Estimated by a model fitted to DFT

According to estimated HSE06 hybrid DFT, Y on Ga's site next to interstitial vanadium (V, which isn't a vacancy) in wurtzite GaN (P63mc) has a pair binding energy (Y_Ga (q = 0) + vanadium_i (q = +1) ⇌ (Y_Ga-vanadium_i) (q = +1), positive means attraction) of 0.33 eV.

According to ML-HSE06 hybrid DFT, the Y-Cu pair (Y_Hf–Cu_i) in ferroelectric orthorhombic HfO2 has a pair binding energy (Y_Hf (q = -1) + Cu_i (q = +1) ⇌ (Y_Hf-Cu_i) (q = 0), positive means attraction) of 0.3 eV.

At the ML-estimated HSE06 hybrid DFT level, the Al-N pair (Al_Si–N_i) in 3C-SiC (No. 216) shows a pair binding energy (p-type limit, EF = Ev, positive means attraction) of 1.38 eV.